monoclinic VCaAsO5 [C2/c]; ML-r²SCAN shifted to the HSE06 gap; estimated onset–gap separation (E_onset − E_gap) 0.116 eV
rhombohedral Mn3CoNa2O8 [R-3m]; ML-r²SCAN+U shifted to the HSE06 gap; estimated onset–gap separation (E_onset − E_gap) 0.288 eV
La3NTe3 [P21/c]; ML-r²SCAN+rVV10 shifted to the HSE06 gap; estimated onset–gap separation (E_onset − E_gap) 0.239 eV
Cs2SnP2S6 [P-3m1]; ML-r²SCAN+rVV10 shifted to the HSE06 gap; estimated onset–gap separation (E_onset − E_gap) 0.677 eV
NbHSe2 [R3m]; ML-r²SCAN shifted to the HSE06 gap+SOC; estimated onset–gap separation (E_onset − E_gap) 0.467 eV
monoclinic POCl [P21/c]; ML-r²SCAN+rVV10 shifted to the HSE06 gap; estimated onset–gap separation (E_onset − E_gap) 0.103 eV
triclinic C9H10ClNO5S [P-1]; ML-r²SCAN+rVV10 shifted to the HSE06 gap; estimated onset–gap separation (E_onset − E_gap) 0.056 eV
monoclinic AlRb3O3 [P21/c]; ML-r²SCAN shifted to the HSE06 gap; estimated onset–gap separation (E_onset − E_gap) 0.565 eV
Na2CuAlF7 [C2/c]; ML-r²SCAN shifted to the HSE06 gap; estimated onset–gap separation (E_onset − E_gap) 0.052 eV
triclinic GaMg2AgF8 [P-1]; ML-r²SCAN shifted to the HSE06 gap; estimated onset–gap separation (E_onset − E_gap) 1.042 eV
C13H13NO3S [P-1]; ML-r²SCAN shifted to the HSE06 gap; estimated onset–gap separation (E_onset − E_gap) 0.049 eV
rhombohedral Ag3NaRb2F12 [R-3]; ML-r²SCAN shifted to the HSE06 gap; estimated onset–gap separation (E_onset − E_gap) 0.075 eV
triclinic Ni3MgTe3P2O15 [P1]; ML-r²SCAN+U shifted to the HSE06 gap; estimated onset–gap separation (E_onset − E_gap) 0.106 eV
triclinic Zr4YO9 [P1]; ML-r²SCAN shifted to the HSE06 gap; estimated onset–gap separation (E_onset − E_gap) 0.145 eV
monoclinic C14H8Cl4Ag2O5 [C2/c]; ML-r²SCAN+rVV10 shifted to the HSE06 gap; estimated onset–gap separation (E_onset − E_gap) 0.111 eV
tetragonal CoAgAsO4 [I-4]; ML-r²SCAN+U shifted to the HSE06 gap; estimated onset–gap separation (E_onset − E_gap) 0.778 eV